These calculated values have been blurred a little, so none is exact

We ran approximate HSE06 on a scandium-for-hafnium substitution neighboring a tin-for-hafnium substitution in monoclinic hafnium oxide (space group P2$_1$/c) and found that its binding energy (positive if they attract) (between neutral defects) is 0.39 eV.